Read every value below as a machine-learned estimate of what the stated method would give, not as a calculation or measurement. Some random noise has been added.

In the case of a vacancy of P next to interstitial Sc in zinc-blende InP (F-43m), the binding energy of the complex (neutral defects, > 0 is attractive) from ML-predicted HSE06 hybrid DFT is 1.5 eV.
In the case of the AgMg(110)/TiSi-terminated Ti5Si3(10-11) boundary decorated with 9.8e14 atoms/cm² of O (remark: not checked against measurements), the relaxed separation work (lower of the values for leaving the impurity on the film or on the substrate) from ML-predicted r2SCAN meta-GGA is 1.6 J m⁻².
Next is one Al atom in an interstitial position at an interface site in the Lu/Si(111) stack (remark: an idealized interface), where ML-predicted r2SCAN meta-GGA puts the interfacial segregation energy at -3.0 eV.
This section concerns a zirconium atom occupying a titanium lattice site paired with a phosphorus atom occupying a strontium lattice site in antiferrodistortive O3SrTi, whose binding energy (positive if they attract) (between neutral defects) in ML-predicted HSE06 hybrid DFT is about 0.9 eV.
ML-predicted r²SCAN+rVV10 separation energy per unit area (after relaxation, impurity kept on the side that minimizes the energy) for Nb(110) deposited over 4.0e14 atoms/cm² of N on NbO(110) (remark: this method has passed no lab check, and failed one on pairs that react): 3.69 J m⁻².
The entry for Lu (hcp) on Si(110) with an interstitial F atom at the interface (remark: an idealized interface) records the ML-predicted r2SCAN meta-GGA solute segregation energy (energy with the dopant at its preferred interface site less that with it in the semiconductor) as about -3.8 eV.
ML-predicted r2SCAN meta-GGA | an interstitial Zr atom at the junction of Gd3Si5 and Ge(111) (remark: an idealized interface) | dopant segregation energy (best interface site relative to the semiconductor interior, negative if the interface is preferred) | -3.04 eV
The ML-predicted HSE06 hybrid DFT complex binding energy for neutral defects (energy cost of separating the pair) for Ag$_{\mathrm{i}}$-Co$_{\mathrm{i}}$ in tetragonal SrTiO$_{3}$ is about 0.95 eV.
